Output of a DFT surrogate for possibly hypothetical materials:

## BaMg2Cd4 in Pnma
ML-DFT-r2SCAN results
lowest plasma frequency: 2.77 eV

## Ba3Ho4Zn3Ge2Au3 in R3m
ML-DFT-r2SCAN results
lowest plasma frequency: 1.14 eV

## ZrTiCr2Fe2 in P-3
ML-DFT-r2SCAN results
lowest plasma frequency: 1.76 eV

## CaNi2Mg10 in Fmmm
ML-DFT-r2SCAN results
lowest plasma frequency: 4.26 eV